Properties predicted by machine learning for possibly hypothetical materials (not calculations).

Calculations on monolayer BiOCl on CoSi2(110) with ML-r²SCAN+rVV10 yield an unrelaxed work of adhesion of 0.3 J/m².
Calculations on single-layer WSSe (S side down) contacted by Ni(100) with ML-r²SCAN+rVV10 yield an unrelaxed work of adhesion of 1.5 J/m².
Calculations on monolayer MoSSe (S side down) on Ti2CCl2 with ML-r²SCAN+rVV10 yield an unrelaxed work of adhesion of 0.3 J/m².
Calculations on monolayer PdSe2 on Td-WTe2 with ML-r²SCAN+rVV10 yield an unrelaxed work of adhesion of 0.3 J/m².
Calculations on single-layer WSSe (S side down) contacted by Cu(100) with ML-r²SCAN+rVV10 yield an unrelaxed work of adhesion of 1.0 J/m².
With ML-r²SCAN+rVV10, we obtain for single-layer GaSe contacted by Ru(10-11) an unrelaxed work of adhesion of 1.2 J/m².
With ML-r²SCAN+rVV10, we obtain for monolayer WSi2N4 on CuZn(110) an unrelaxed work of adhesion of 0.4 J/m².
With ML-r²SCAN+rVV10, we obtain for single-layer BiOI contacted by CoSi2(110) an unrelaxed work of adhesion of 0.3 J/m².
With ML-r²SCAN+rVV10, we obtain for monolayer SnS on W(111) an unrelaxed work of adhesion of 4.1 J/m².
Calculations on single-layer PtSe2 contacted by Cd(10-10) with ML-r²SCAN+rVV10 yield an unrelaxed work of adhesion of 0.5 J/m².
With ML-r²SCAN+rVV10, we obtain for single-layer BiOCl contacted by Ti2CCl2 an unrelaxed work of adhesion of 0.2 J/m².
With ML-r²SCAN+rVV10, we obtain for single-layer PtTe2 contacted by Pd(111) an unrelaxed work of adhesion of 1.9 J/m².
Calculations on single-layer α-In2Se3 (octahedral In down) contacted by Co(0001) with ML-r²SCAN+rVV10 yield an unrelaxed work of adhesion of 2.2 J/m².
With ML-r²SCAN+rVV10, we obtain for monolayer Bi2Te3 on Ir(100) an unrelaxed work of adhesion of 2.9 J/m².
With ML-r²SCAN+rVV10, we obtain for monolayer MoS2 on ZrTe2 an unrelaxed work of adhesion of 0.3 J/m².
Calculations on monolayer WSSe (Se side down) on PdBi2 with ML-r²SCAN+rVV10 yield an unrelaxed work of adhesion of 0.3 J/m².